Estimates, from a fitted model

For each compound: ML-estimated highest optical phonon frequency [cm^-1]; ML-estimated Debye temperature Θ_D [kelvins]
Cr2SeO2 | 550 426
Pd3Ta2S8 | 460 213
monoclinic CrSbSe4 (C2/m) | 290 194
AgYBr | 200 201
MnHfSi | 410 405
Cr0.95Pd0.05 | 350 550
Ni3O2 | 520 460
Ca3Bi6P3BrO7 | 790 213
GaGeSe | 320 234
Ga2Mn3Se6S18 | 470 211
Na2Mo0.4W0.6O4 | 930 358
Na6AsS5H | 940 271
KC2O2F3 | 1700 245
Ca0.9Sr0.1IrO3 (Cmcm) | 680 404
NiC2 | 1100 635
rubidium arsenate | 810 229